All values below are estimates from a machine-learned model of what the named method would give, not calculations or measurements. Some random noise has been added.

ML-HSE binding energy of the complex for neutral pair from neutral constituents (positive if bound) for a Pt–As defect pair (PtHf–AsZr) in ordered Hf₀.₅Zr₀.₅O₂ (Pc, #7, an ordered alloy): about 3.91 eV.
For reference, the ML-r²SCAN segregation energy (best interface site versus semiconductor bulk, negative values favour pile-up) for Bi substituting for Si at the interface that Si(110) forms with HfGe (FeB type) (remark: an idealized interface) is -1.54 eV.
When Sb on Zn's site next to Se on Te's site in ZnTe (F-43m) is treated with ML-HSE, the binding energy of the complex (neutral pair from neutral constituents, positive means attraction) is about 0.58 eV.
Q: What is the ML-r²SCAN+rVV10 relaxed work of separation (cost per unit area of detaching the film, with the impurity on the more favourable face) for Al(001) bonded to TiO2(110) (rutile structure) with Al at an areal density of 12.5 nm^-2 in between (remark: this method failed a lab check: a work of adhesion's change between two substrates)? A: 1.58 J/m².
Result for a vacant site bordered by one S and three C in substitutional positions in Si (silicon) (remark: all defects neutral), ML-HSE level, overall binding energy: 4.7 eV.
The predicted interface segregation energy for one Fe atom in an interstitial position at an interface site in the Hf3Ge2 (U3Si2 type)/Ge(110) stack (remark: an idealized interface), using ML-r²SCAN, is -2.3 eV.
For a substitutional Sb atom at the interface of RhSi on Si(001) (remark: an idealized interface), we find the ML-r²SCAN segregation energy (energy change on moving the dopant from inside the semiconductor to its most stable interface site) to be -1.1 eV.
With exchange and correlation described by ML-r²SCAN, the interface segregation energy (referenced to the dopant inside the semiconductor, negative if the best interface site attracts it) for an interstitial Zr atom at the interface of TaGe2 on Ge(111) (remark: an idealized interface) is about -3.13 eV.
The ML-r²SCAN+rVV10 prediction for the separation energy per unit area (after relaxation, impurity kept on the side that minimizes the energy) of Au(111) deposited over 0.71 ML of F on O-ended PtCoO2(0001) (delafossite structure) (remark: this method has passed no lab check, and failed one on pairs that react) is about 0.9 J/m².
This section concerns Sn on Si's site next to Ta on Ge's site in zinc-blende SiGe (F-43m, an ordered alloy), whose binding energy (positive if they attract) (between neutral defects) in ML-HSE is 1.2 eV.
Q: What is the ML-HSE complex binding energy for neutral pair from neutral constituents (positive if bound) for Br on Ge's site next to interstitial Ru in diamond-cubic Ge (Fd-3m)? A: about 2.1 eV.
In ML-HSE, the binding energy for neutral defects (energy released on pairing) associated with Si on O's site next to interstitial W in cubic Sc2O3 (Ia-3) is 3.8 eV.
The E_bind (neutral pair from neutral constituents, > 0 is attractive) that ML-HSE assigns to interstitial Cr next to interstitial Ta in theta-Al2O3 (C2/m) is 2.0 eV.
If you need the binding energy (positive if they attract) (between neutral defects) for a pair made of N-site Br and N-site Sb in AlN, ML-HSE gives -0.1 eV.
In the case of the O interstitial at the junction of NiSi2 and Si(110) (remark: an idealized interface), the segregation energy per dopant atom from ML-r²SCAN is 0.02 eV.
